Surrogate-model predictions

Crystal & Symmetry & System & Functional & Remark & Transition level above valence band (+1/0) [eV] \\
\hline
ZnGaInO$_{4}$ & P2/m & Al–Ga defect pair ($\mathrm{Al_{In}}$–$\mathrm{Ga_{In}}$), chemically ordered alloy & estimated HSE06 hybrid DFT & shallow levels aren't counted & 0.26 \\
h-BN & - & Sc–C defect pair ($\mathrm{Sc_{B}}$–$\mathrm{C_{i}}$) & estimated HSE06 hybrid DFT & shallow levels aren't counted & 1.92 \\